## ThSeS (Pnma), fluorine substituting for selenium, in the growth that favours it most
ML-r2SCAN+rVV10 with HSE06 band edges results
remark: further charges may be stable
formation energy with Fermi level in mid gap: 0.07 eV

## film of crystalline MoTaN2 on a-ZrO2, interfacial oxygen 4.5 nm⁻²
ML-r2SCAN meta-GGA results
remark: a learned potential made the glass; this method failed a lab check
effective work function: 4.54 eV